According to ML-r²SCAN, CaPbF4 (P4/mmm) has a formation energy of -3.40 eV/atom.